Estimates for ideal, clean interfaces

I4/mcm ditantalum boride (001) on a Pm-3m BaMoO3(100) substrate was studied in ML-r2SCAN+rVV10, where its work per unit area to separate the interface into two free surfaces equals 4.61 J/m².

Within ML-r2SCAN+rVV10, I41/amd tin(100) on a Pm-3m cobalt aluminide (100) substrate is found to have a work per unit area to separate the interface into two free surfaces of 4.12 J/m².